Estimates, from a fitted model

# ML-estimated shear modulus [gigapascals]; ML-estimated Debye temperature [K]; ML-estimated melting point [K]; ML-estimated modulus of compression [gigapascals]
Si2As2O 24, 304, 1253, 37.5
SrAu2Cl8 6.0, 131, 506, 14.6
MnK2Cs3F7 15, 231, 940, 33.0
Ti2AlIn0.06O0.94 90, 560, 1973, 154
Zn3Al2Ge3O12 80, 587, 1762, 172
Fe6CeSb6 58, 320, 1330, 94
Cu2Ga0.21Ge0.79Se3 23, 247, 1020, 54
O10Pb4SSc2 27, 253, 1345, 55
AlTi6B4Cl 120, 703, 2188, 156
Hf0.5Zr0.5 (space group P63/mmc) 44, 240, 2072, 100
Sr0.8La0.2N6 17, 308, 840, 40.0
Zr5Ge4 80, 379, 2297, 131
TbP2 53, 361, 1756, 84
InAg2Sm2 26, 202, 1256, 65
Zr2Sm4Nd2O13 75, 434, 2549, 147
PdCaS3 22, 275, 1126, 54
Gd2Ti2Ni3O10 80, 506, 1978, 168
Bi8Rb2S13 18, 182, 1023, 32.8
Ni1.43Co0.57 80, 465, 1653, 190
Ga5Cd4CsSe12 17, 193, 1199, 31.7
TbRbF4 25, 289, 1310, 55
Tb2Se2O 38, 256, 1887, 84
Au0.01Ag0.99 30, 224, 1219, 104
Ba0.42Ni4Sb9.59Si2.41 44, 276, 1105, 86